# Output of a DFT surrogate for materials that may not exist (not calculations)

[ML-r²SCAN] Zr-Y-Co compound Zr₃YCo₈ in R3m, (11-20)-oriented surface: E_surf = 2.22 J/m^2
[ML-r²SCAN] Be₈SbSn₇As₁₆ in I-4, (112)-oriented surface: E_surf = 0.78 J/m^2
[ML-r²SCAN] Pt₈Si₂B in C2/m, (10-1)-oriented surface: E_surf = 1.60 J/m^2
[ML-r2SCAN+rVV10] rubidium lead gallium bromide Rb₆Pb₅GaBr₁₈ in P-1, (210)-oriented surface: E_surf = 0.22 J/m^2